# Estimates from a network trained on simulations for materials that may not exist

* La3Al8 (space group C2/m): ML-r²SCAN C11 133 GPa
* Zn6Te6Pd4Pt3Au3 (space group F-43m): ML-r²SCAN C11 128 GPa
* AgGa3 (space group R-3m): ML-r²SCAN C11 98 GPa
* As3InSe6 (space group R3m): ML-r2SCAN+rVV10 C11 91 GPa
* Sc7Si2Cl10 (space group C2/m): ML-r²SCAN C11 48 GPa
* CaTiV(PSe4)3 (space group Cc): ML-r2SCAN+U C11 45 GPa
* CoInSn (space group Fddd): ML-r²SCAN C11 157 GPa
* AgIn3 (space group Pmmn): ML-r²SCAN C11 77 GPa
* nickel perchlorate (space group R-3): ML-r2SCAN+rVV10 C11 62 GPa
* La2ThPd2 (space group P2/m): ML-r²SCAN C11 79 GPa
* TiIrPdZn (space group P4mm): ML-r²SCAN C11 267 GPa
* Ca2Ru2CAs2 (space group C2/m): ML-r²SCAN C11 149 GPa
* SrCuPb (space group Pmna): ML-r²SCAN C11 77 GPa
* Hf3Ni2RhGa3 (space group P-62m): ML-r²SCAN C11 274 GPa
* Y3Ru2Rh (space group P4/mmm): ML-r²SCAN C11 211 GPa
* Nb2Co (space group Fmmm): ML-r²SCAN C11 308 GPa